Estimates for ideal, clean interfaces

compound & method & work of separation [J/m²] \\
\hline
InSb(111)A/cubic C(111) interface & ML-predicted r2SCAN+rVV10 & 2.99 \\